# Values estimated by a neural network for possibly hypothetical materials (not simulated directly)

We ran ML-r2SCAN+rVV10 on amorphous niobium calcium hafnium aluminum oxynitride (Ca/(Nb+Ca+Hf+Al) = 0.26, Hf/(Nb+Ca+Hf+Al) = 0.25, Al/(Nb+Ca+Hf+Al) = 0.11, N/(N+O) = 0.4) (remark: a learned potential made the glass) and found that its Young's modulus is 118 GPa.
We ran ML-r2SCAN+rVV10 on amorphous 82ZrO₂·18GeO₂ (remark: a learned potential made the glass) and found that its Young's modulus is 128 GPa.
We ran ML-r2SCAN+rVV10 on amorphous Zr42Si38Co20 oxide (remark: a learned potential made the glass) and found that its Young's modulus is 94 GPa.
When amorphous 50.3HfO₂·18.4La₂O₃·17.7Al₂O₃·13.6TiO₂ is calculated with ML-r2SCAN+rVV10 (remark: a learned potential made the glass), the Young's modulus is 116 GPa.
When Fe₆₆Co₂₃Nb₆B₅ glass is calculated with ML-r2SCAN (remark: a learned potential made the glass; the modulus is about 15% above a fully relaxed glass's), the Young's modulus is 153 GPa.
When amorphous Zr47Y21Mg20Hf12 oxide is calculated with ML-r2SCAN+rVV10 (remark: a learned potential made the glass), the Young's modulus is 134 GPa.
We ran ML-r2SCAN+rVV10 on amorphous 67.4ZrO₂·23.9HfO₂·8.7Nb₂O₅ (remark: a learned potential made the glass) and found that its Young's modulus is 133 GPa.
When amorphous Si19Sr20S61 is calculated with ML-r2SCAN+rVV10 (remark: a learned potential made the glass), the Young's modulus is 26 GPa.
When amorphous Ge₆₁Se₃₄S₅ is calculated with ML-r2SCAN+rVV10 (remark: a learned potential made the glass), the Young's modulus is 44 GPa.
We ran ML-r2SCAN+rVV10 on amorphous 45.9La₂O₃·34.2Ta₂O₅·19.8ZrO₂ (remark: a learned potential made the glass) and found that its Young's modulus is 90 GPa.
We ran ML-r2SCAN+rVV10 on amorphous 28.9Al₂O₃·27.3B₂O₃·43.8SiO₂ (remark: a learned potential made the glass) and found that its Young's modulus is 65 GPa.
When amorphous Fe88B3P6Co3 is calculated with ML-r2SCAN (remark: a learned potential made the glass; the modulus is about 15% above a fully relaxed glass's), the Young's modulus is 147 GPa.
We ran ML-r2SCAN+rVV10 on amorphous Hf30H19N40C11 at 2.465 g/cm³ (remark: a learned potential made the glass) and found that its Young's modulus is 198 GPa.
We ran ML-r2SCAN on amorphous Cr₂₀P₃₀Se₅₀ (remark: a learned potential made the glass; the modulus is about 15% above a fully relaxed glass's) and found that its Young's modulus is 28 GPa.
We ran ML-r2SCAN+rVV10 on amorphous As₄₀Te₁₈Se₄₂ (remark: a learned potential made the glass) and found that its Young's modulus is 16 GPa.
When W₅₁Mo₁₈Al₁₆Co₁₅ glass is calculated with ML-r2SCAN (remark: a learned potential made the glass; the modulus is about 15% above a fully relaxed glass's), the Young's modulus is 194 GPa.
When amorphous 65.3In₂O₃·26.4ZnO·8.3MgO is calculated with ML-r2SCAN+rVV10 (remark: a learned potential made the glass), the Young's modulus is 108 GPa.
We ran ML-r2SCAN+rVV10 on amorphous As23Te34Se43 (remark: a learned potential made the glass) and found that its Young's modulus is 16 GPa.
We ran ML-r2SCAN+rVV10 on amorphous Si65Hf23Ta12 oxynitride with 65% N (remark: a learned potential made the glass) and found that its Young's modulus is 165 GPa.
When amorphous Ge₃₃Sb₃₂Se₁₁S₂₄ is calculated with ML-r2SCAN+rVV10 (remark: a learned potential made the glass), the Young's modulus is 33 GPa.
When amorphous Ge52Sb14Se34 is calculated with ML-r2SCAN+rVV10 (remark: a learned potential made the glass), the Young's modulus is 40 GPa.
When amorphous Bi55Te36Se9 is calculated with ML-r2SCAN+rVV10 (remark: a learned potential made the glass), the Young's modulus is 25 GPa.
We ran ML-r2SCAN+rVV10 on amorphous Sn₃₇Sb₄Te₅₉ (remark: a learned potential made the glass) and found that its Young's modulus is 24 GPa.
We ran ML-r2SCAN+rVV10 on amorphous Si62O30H8 at 2.591 g/cm³ (remark: a learned potential made the glass) and found that its Young's modulus is 127 GPa.